Task: estimate the ML-HSE06 result for lithium manganese phosphate (LiMnPO₄) [Imma].
Answer: estimated band gap 4.86 eV

Q: What does ML-r2SCAN+rVV10 give for LiBiCl4 [P2/m]?
A: The hole mass is 1.63 m_e.

Task: estimate the ML-r2SCAN result for Zr3Mn2In [P4/mmm].
Answer: plasma frequency 3.10 eV

Task: estimate the ML-r2SCAN, quasi-harmonic to first order result for scandium zirconium boride (ScZr₃B₈) [Cmcm].
Answer: mean linear thermal expansion at 300 K by r2SCAN 5.4 10⁻⁶/K

Task: estimate the ML-r2SCAN+rVV10 result for Be4N2HF [I-42m].
Answer: hole mass 1.20 m_e

Task: estimate the ML-r2SCAN+rVV10 with HSE06 band edges result for a rhombohedral barium hexafluorosilicate (112̄0)/chalcopyrite silver indium telluride (110) junction.
Answer: valence offset (film less substrate) -5.34 eV

Q: What does ML-r2SCAN give for the AgZn/c-BN (110) metal-semiconductor junction?
A: The interface energy is 3.60 J/m².

Task: estimate the ML-r2SCAN result for cesium magnesium aluminum selenide (CsMg₂AlSe₄) [P3₁21] (temperature: 300).
Answer: mean lattice thermal conductivity with one isotope of each element at 300 K by the Boltzmann equation in r2SCAN 1.12 W/(m K)